Estimated by a model fitted to DFT

| formula | method | remark | work of separation [J/m²] |
|---|---|---|---|
| V3Sn (100)/TlCl (110) | estimated r2SCAN+rVV10 | this method failed a lab check: work of separation | 1.15 |
| PtCoO2 (01-12)/YSe (100) | estimated r2SCAN+rVV10 | - | 2.4 |
| Al (100)/Co2MnGa (100) | estimated r2SCAN+rVV10 | - | 4.95 |
| tetragonal GeO2 (100)/SrAgP (10-10) | estimated r2SCAN+rVV10 | - | 0.73 |
| K2PtS2 (001)/RuIn3 (001) | estimated r2SCAN+rVV10 | - | 0.78 |
| MnGa (001)/Cr3Si (100) | estimated r2SCAN+rVV10 | - | 4.4 |
| CaTi2O4 (021)/In (110) | estimated r2SCAN+rVV10 | - | 2.07 |
| BiPO4 (10-10)/Y2Ge2O7 (100) | estimated r2SCAN+rVV10 | - | 1.32 |
| Mo2GaC (0001)/Cr (100) | estimated r2SCAN+rVV10 | - | 4.3 |
| Nb4N5 (100)/PrBr3 (11-20) | estimated r2SCAN+rVV10 | this method failed a lab check: work of separation | 0.73 |
| Be (10-11)/rhombohedral InSe (0001) | estimated r2SCAN+rVV10 | this method failed a lab check: work of separation | 0.27 |
| P-421m BaSe3(001) on Fm-3m NdN(100) | estimated r2SCAN+rVV10 | - | 1.08 |
| Ti6O (10-10)/Ag (111) | estimated r2SCAN+rVV10 | - | 2.63 |
| Pnma La2TiO5(001) on F-43m BP(110) | estimated r2SCAN+rVV10 | - | 1.05 |
| LiI (100)/cubic GeTe (100) | estimated r2SCAN+rVV10 | - | 0.39 |
| TlInSe2 (110)/SiGe (110) | estimated r2SCAN+rVV10 | - | 1.43 |
| Nb4O5 (201)/PdGa (111) | estimated r2SCAN+rVV10 | - | 2.05 |
| Fm-3m Au(100) on I-42d AgAlTe2(101) | estimated r2SCAN+rVV10 | this method failed a lab check: work of separation | 1.25 |
| MnP-structured PtSi (210)/Pd (111) interface | estimated r2SCAN+rVV10 | this method has passed no lab check, and failed one on pairs that react | 3.49 |
| F-43m ScPtSb(110) on R-3m RbLaO2(10-14) | estimated r2SCAN+rVV10 | - | 0.84 |
| Nb2C (100)/OsP2 (001) | estimated r2SCAN+rVV10 | this method failed a lab check: work of separation | 4.56 |
| NbAs2 (10-1)/ZnP2 (001) | estimated r2SCAN+rVV10 | this method failed a lab check: work of separation | 0.8 |
| Pm-3m TiRe(110) on Pm-3m HfRu(100) | estimated r2SCAN+rVV10 | - | 5.38 |
| Sr2Ru3O10 (10-1)/monoclinic Al2O3 (100) | estimated r2SCAN+rVV10 | this method failed a lab check: work of separation | 0.89 |